Estimates from a network trained on simulations for materials that may not exist

Q: What does ML-r²SCAN+rVV10 give for Ag$_2$Sr$_2$Ca$_2$Ge$_2$Te$_4$Se$_3$ (Cm, no. 8) (remark: without LO-TO splitting)?
A: The highest phonon wavenumber at q = 0 (without LO–TO splitting) is 220 cm^-1.